Crystal; Space group; Theory; Unscreened plasma energy of free electrons [eV]
BaYMgAgAu4; Fm-3m; ML-r2SCAN; 4.80
ZnGa5; Cmmm, #65; ML-r2SCAN; 10.28
Sr3Pd3Ta2; Cmcm, #63; ML-r2SCAN; 2.40
Bi3Se4; Cmmm, #65; ML-r²SCAN+rVV10; 4.24
Hf3ScTi2In3; Pma2, #28; ML-r2SCAN; 2.25
Li10Hf5Ti2N5; R-3m; ML-r2SCAN; 2.90
In7Ni2Te2; Imm2, #44; ML-r2SCAN; 3.41
Sr2NiZn3; Pmm2, #25; ML-r2SCAN; 4.93
MgRu2Sb; P4/mmm; ML-r2SCAN; 5.61
Mg6IrSn; Pm-3, #200; ML-r2SCAN; 4.32
Ca4Sn3Pt; Pmm2, #25; ML-r2SCAN; 2.98
Sc3Sb16Pd3Au2; R-3; ML-r2SCAN; 2.69
Mn6NiSi; P4/mmm; ML-r2SCAN; 3.12
Sr2MgGa4Al3; P-4m2, #115; ML-r2SCAN; 4.28
RhCuSi2; P4/nmm, #129; ML-r2SCAN; 3.75
CaZn2GaPt2; Cmcm; ML-r2SCAN; 4.86
YPt4Cu; Cmmm, #65; ML-r2SCAN; 4.94
CrNi2Ga2; Pm, #6; ML-r2SCAN; 3.16
PdCrNi4; F-43m, #216; ML-r2SCAN; 3.91
Sc2Ni2PtP; P-6m2; ML-r2SCAN; 3.85
Ca3Ga5Ni9Ge6C4; P6_3/mmc, #194; ML-r2SCAN; 2.86
Ba3Ti2In9; Immm; ML-r2SCAN; 2.00
Hf2NiSi3; Fmmm, #69; ML-r2SCAN; 2.52
Co2NiGe3; Cmmm; ML-r2SCAN; 4.60